Estimates, from a fitted model

# ML-estimated bandgap [eV]; ML-estimated bulk modulus B [gigapascals]; ML-estimated linear thermal expansion coefficient [10⁻⁶/K]; ML-estimated melting point [kelvin]
Na0.92K0.08Sb: 0.84, 20.0, 31.0, 750
Mo4S0.55O10.45: 1.91, 40.1, 14.2, 1000
CdLi2(PS3)2: 3.22, 31.2, 16.5, 960
K2TiTeO6: 2.87, 134, 10.7, 1600
Rb2Ag0.95Na0.05SbI6: 1.73, 17.4, 28.7, 720
KY3Se4Br2: 2.60, 29.8, 16.7, 1500
Fe0.7Mg0.19Ca0.01Mn0.1O2H2: 2.95, 61, 15.0, 880
O4PbSb2: 3.03, 28.2, 13.7, 970